Estimates, from a fitted model

For each compound: ML-estimated melting point [K]; ML-estimated atomic volume Ω [Å³ per atom]; ML-estimated Hill shear modulus [GPa]
Cr3.55Pt0.45: 1908 12.48 102
RbMnCl3: 893 26.5 12.1
EuCdSnS4: 1256 25.2 19.3
CsAg2Br3: 623 32.8 5.2
Ni5Bi2 (C2/m, No. 12): 1172 14.77 42.0
Sc57Os13: 1678 21.4 37.7
TlPb2I5: 656 39.7 7.9
Si2Ni5: 1433 10.99 71
Se3Y: 1333 24.4 25.2
Rb3Sb2Cl9: 813 31.8 7.6
CrAl: 1687 13.47 77
YP0.4As0.6O4: 1875 12.49 63
Ta0.9Zr0.1C0.94: 3844 11.23 220
Rb3CeDy3Br9Cl6: 885 33.1 8.4
BaCd6S8 (R-3, No. 148): 1402 24.1 21.1
HfSe0.225Pd0.675 (P-6m2, No. 187): 1961 18.57 51
Tl3ScF6: 837 19.09 11.3
Te2AuSe2I3: 625 32.4 9.6
LiB2.82Al0.18: 1773 9.13 90
BrSb (P63/mmc, No. 194): 533 33.0 8.1
Ni2Pd3O2: 1379 11.72 48.1
Fe15Si4: 1577 11.37 82
LuMn2: 1585 16.83 56
Ga6H6SeINO3: 787 15.90 15.9
sulfur tetrabromide (C2/c, No. 15): 312 32.6 4.79
FeAg2SnSe4: 978 25.8 14.7
Cs2LaBr5: 987 38.8 7.5
Cs2TlF5: 855 21.8 8.1
S3Ge2: 803 23.3 14.1
Tl2ReBr6: 754 30.5 8.2
Lu26Al9Fe8: 1260 22.4 37.3
Eu2S2O: 1779 20.2 35.3